PbNa2Tl3F9 (space group P1)
functional: ML-r2SCAN
hole effective mass mh*: 4 mₑ